At the ML-r2SCAN and r2SCAN+rVV10 level, RbYCdS3 (space group Cmcm, No. 63) shows an ε_inf of 4.50. At the ML-r2SCAN and r2SCAN+rVV10 level, AsSe (space group Cmc21, No. 36) shows an ε_inf of 8.1. According to ML-r2SCAN and HSE06, K2Ga2Sb2O7 (space group P-3) has an ε_inf of 3.05. According to ML-DFT-HSE06, Li2CdBr4 (space group Cmmm, No. 65) has an ε_inf of 3.41. At the ML-DFT-r2SCAN level, Ba2(SeO4)2·H2O (space group P31, No. 144) shows a high-frequency dielectric constant ε∞ (r2SCAN) of 2.72. According to ML-DFT-HSE06, Sr2Ti3BeO12 (space group C2/c) has an ε_inf of 3.44. At the ML-r2SCAN and r2SCAN+rVV10 level, P12O25 (space group Pmn21) shows an ε_inf of 2.76. At the ML-DFT-r2SCAN level, K2USe2O10 (space group C2/m) shows an ε_inf of 2.76. At the ML-DFT-r2SCAN level, MgAl3SiN5 (space group P21) shows an ε_inf of 4.20. At the ML-DFT-HSE06 level, Y3BeCrTe7 (space group P63, No. 173) shows an ε_inf of 10.3. According to ML-DFT-HSE06, NiBr2·H2O (space group Pnma) has an ε_inf of 3.47. According to ML-PBE0, Yb4HoSi3O14 (space group P-1) has an ε_inf of 3.48. According to ML-DFT-r2SCAN, ordered AgGaTe0.5S1.5 (space group C2, No. 5) has a high-frequency dielectric constant ε∞ (r2SCAN) of 7.13. According to ML-DFT-HSE06, C2H4N8O2Rb2 (space group P21/c, No. 14) has an ε_inf of 2.53. According to ML-DFT-HSE06, Ba5Y8Zn4O21 (space group I4/m) has an ε_inf of 3.91. At the ML-DFT-r2SCAN level, C10H18P2Sn (space group C2/c, No. 15) shows a high-frequency dielectric constant ε∞ (r2SCAN) of 3.28.